Rough figures, taken from calculations and perturbed at random

silicon-I, tin at a substitutional site neighboring cobalt in an interstitial position
functional: approximate HSE06 hybrid DFT
remark: at or just beyond a band edge in HSE06
(+/0) level relative to the valence band maximum: 0.58 eV

monoclinic hafnium oxide, zirconium substituting for hafnium neighboring zirconium substituting for hafnium
functional: approximate HSE06 hybrid DFT
(0/−) level relative to the valence band maximum: 5.24 eV

alpha-alumina, lanthanum substituting for aluminum neighboring a missing oxygen atom
functional: approximate HSE06 hybrid DFT
(2+/+) level relative to the valence band maximum: 3.92 eV

monoclinic gallium oxide, chlorine substituting for oxygen neighboring lithium substituting for gallium
functional: approximate HSE06 hybrid DFT
remark: the host may rearrange around Cl_O–Li_Ga(+2)
(2+/+) level relative to the valence band maximum: 0.91 eV

wurtzite gallium nitride, carbon substituting for gallium neighboring silicon substituting for gallium
functional: approximate HSE06 hybrid DFT
remark: at or just beyond a band edge in HSE06
(+/0) level relative to the valence band maximum: 3.12 eV

monoclinic ZrO2 (space group P21/c), N on O's site next to Ta on Zr's site
functional: approximate HSE06 hybrid DFT
(3+/0) level relative to the valence band maximum: 1.7 eV

alpha-tin monoxide, gallium substituting for tin
functional: approximate HSE06 hybrid DFT
(+/0) level relative to the valence band maximum: 0.51 eV

B1 magnesium oxide, nitrogen substituting for oxygen neighboring a missing oxygen atom
functional: approximate HSE06 hybrid DFT
remark: N_O–v_O(+5) may not be converged
(5+/2+) level relative to the valence band maximum: -0.26 eV

β-silicon nitride, aluminum substituting for silicon neighboring carbon substituting for nitrogen
functional: approximate HSE06 hybrid DFT
(0/−) level relative to the valence band maximum: 2.15 eV

rhombohedral lanthanum aluminate (space group R$\bar{3}$c, #167), strontium substituting for lanthanum neighboring a missing oxygen atom
functional: approximate HSE06 hybrid DFT
(0/−) level relative to the valence band maximum: 3.56 eV

hexagonal lanthanum oxide (space group P$\bar{3}$m1, #164), nitrogen substituting for oxygen neighboring zirconium substituting for lanthanum
functional: approximate HSE06 hybrid DFT
remark: the host may rearrange around N_O–Zr_La(+5); N_O–Zr_La(+5) may not be converged
(5+/3+) level relative to the valence band maximum: 0.92 eV

wurtzite aluminum nitride, germanium substituting for aluminum neighboring titanium substituting for aluminum
functional: approximate HSE06 hybrid DFT
(+/−) level relative to the valence band maximum: 4.34 eV

4H-SiC (space group P63mc), As on Si's site next to a vacancy of Si
functional: approximate HSE06 hybrid DFT
remark: As_Si–v_Si(+1) can rearrange into a lower defect; As_Si–v_Si(0) can rearrange into a lower defect; As_Si–v_Si can rearrange into a lower defect
(+/0) level relative to the valence band maximum: 0.58 eV

cubic Sc2O3 (space group Ia-3), N on O's site next to a vacancy of O
functional: approximate HSE06 hybrid DFT
remark: at or just beyond a band edge in HSE06
(−/2−) level relative to the valence band maximum: 5.85 eV

HZO (space group Pc, #7), magnesium substituting for hafnium neighboring yttrium substituting for zirconium, atomically ordered alloy
functional: approximate HSE06 hybrid DFT
remark: the host may rearrange around Mg_Hf–Y_Zr(0)
(0/−) level relative to the valence band maximum: 1.02 eV

zincblende gallium arsenide, arsenic antisite on the gallium site neighboring tellurium substituting for arsenic
functional: approximate HSE06 hybrid DFT
(+/0) level relative to the valence band maximum: 1.37 eV

wurtzite BeO (space group P63mc), B on Be's site next to a vacancy of O
functional: approximate HSE06 hybrid DFT
remark: B_Be–v_O(-3) can rearrange into a lower defect; B_Be–v_O(-5) can rearrange into a lower defect; B_Be–v_O(-5) is lower with its parts further apart; some electrons of B_Be–v_O(-5) may be the host's own; B_Be–v_O(-5) may not be converged; B_Be–v_O can rearrange into a lower defect
(3−/5−) level relative to the valence band maximum: 9.41 eV

quartz (silica) (space group P3$_2$21, #154), aluminum substituting for silicon neighboring gallium substituting for silicon
functional: approximate HSE06 hybrid DFT
(−/2−) level relative to the valence band maximum: 3.58 eV

diamond-cubic germanium, single vacancy neighboring a single vacancy
functional: approximate HSE06 hybrid DFT
(3−/4−) level relative to the valence band maximum: 1.28 eV

2H-MoS2 (space group P63/mmc), Cl on S's site next to interstitial H
functional: approximate HSE06 hybrid DFT
(0/−) level relative to the valence band maximum: 0.97 eV

anatase TiO2 (space group I41/amd), Al on Ti's site next to F on O's site
functional: approximate HSE06 hybrid DFT
(+/0) level relative to the valence band maximum: 0.55 eV

cubic diamond (carbon), boron at a substitutional site neighboring interstitial carbon
functional: approximate HSE06 hybrid DFT
(0/−) level relative to the valence band maximum: 2.15 eV